{"compound": "crystalline Ta3NbC4/a-HfO2 interface, with 7 O/nm² at the interface", "method": "ML-r2SCAN", "remark": "a learned potential made the glass; this method failed a lab check", "effective work function [eV]": 4.09}
{"compound": "CdFe2P2", "space_group": "I4/mmm", "system": "neutral Fe vacancy, Fe-rich", "method": "ML-r2SCAN", "formation energy [eV]": 0.91}
{"compound": "a-Sb0.26Te0.41S0.33", "method": "ML-r²SCAN+rVV10", "remark": "a learned potential made the glass", "formation energy [eV/atom]": -0.04}
{"compound": "junction between aluminum phosphide and gallium antimonide, (001) orientation, at the in-plane lattice constant of InP", "method": "ML-HSE06+SOC", "remark": "this method failed a lab check", "hole barrier from the first layer into the second [eV]": -1.46}